Estimated by a model fitted to DFT

{"compound": "cubic GaAs(111)A on top of tetragonal BaS₃(100)", "method": "surrogate r2SCAN+rVV10", "work of separation [J m⁻²]": 0.99}